Predictions of a model fitted to DFT for possibly hypothetical materials (not first-principles results):

Calculations on CsY3Hf2O9 (R-3m) with ML-r²SCAN+rVV10 shifted to the HSE06 gap yield a maximum theoretical PV efficiency for a 0.5-micrometer-thick absorber (direct absorption only) of 0.0 %.

With ML-r²SCAN+rVV10 shifted to the HSE06 gap, we obtain for Pb18H24N2O10S2 (P-1) a maximum theoretical PV efficiency for a 0.5-micrometer-thick absorber (direct absorption only) of 8.2 %.

With ML-r²SCAN+rVV10 shifted to the HSE06 gap, we obtain for Ga3AsS3 (Cm) a maximum theoretical PV efficiency for a 0.5-micrometer-thick absorber (direct absorption only) of 12.7 %.

Calculations on Ba12ThIn6Te7S16 (Cmm2) with ML-r²SCAN+rVV10 shifted to the HSE06 gap yield a maximum theoretical PV efficiency for a 0.5-micrometer-thick absorber (direct absorption only) of 7.1 %.